Estimates, from a fitted model

# ML-estimated ΔH_f [eV/atom]; ML-estimated Debye temperature [K]; ML-estimated elastic modulus E [GPa]; ML-estimated melting point [kelvin]; ML-estimated thermal conductivity [W/(m K)]
Ge2S2Sb2Se3 -0.31 213 44.7 830 0.79
DyF4Na -4.00 366 87 1200 4.23
SbTe -0.12 172 47.8 850 1.05
Ag3Eu5 -0.28 139 29.6 900 4.83
Ge3S5 (P6_3/mcm) -0.41 220 32.4 840 3.19
O3Al11 (Immm) -0.86 500 121 1100 30.0
B3Ir -0.14 489 320 1800 26.7
GeMn2 -0.18 360 136 1200 7.0
Sn3V -0.07 245 107 1000 4.47
K0.6Rb0.2Fe1.6Se2 -0.73 178 28.3 1100 1.69
Sr5Au3 -0.60 146 29.8 1100 8.9
H3WN3 (Cc) -0.15 290 42.8 610 3.66
MgSi2 -0.03 462 80 1100 15.0
CO2Pd -0.90 242 35.9 780 5.1
Sr2I2S -2.18 169 31.3 1400 1.35
Bi5K2S10Tl3 -0.54 185 50.0 1000 0.63
NaTe15 -0.06 147 31.6 630 2.30
cobalt(III) oxyfluoride (CoOF) -1.60 428 123 1200 9.6
Li6SnS4 -1.26 368 55 1200 2.11
BiS0.5Se0.5I -0.38 131 29.8 800 0.58
Au3Pt (Pm-3m) 0.02 177 94 1400 152
Al2Cd3Bi2I6Br12 -0.90 115 16.9 590 0.350
FeI4K -0.79 111 14.2 660 0.76
FeO15Pb3Te5 -1.25 238 55 990 1.19
Hf0.75Zr0.25N1.33 (Fm-3m) -1.82 499 352 2800 4.25
Er2S9W2 -1.16 216 53 1400 2.25
As2O11Si3SnSr10 -2.73 348 101 1800 1.37
Hf0.99Re0.01Br0.94 -1.18 189 62 1500 2.40
AgLaF4 -3.31 280 67 1100 1.30
Ce0.3Nd0.7Bi2Au0.97 -0.66 152 64 1200 9.5
NaO3S -1.82 355 39.2 730 1.75
Ag2RbTe2 -0.50 132 24.6 960 3.78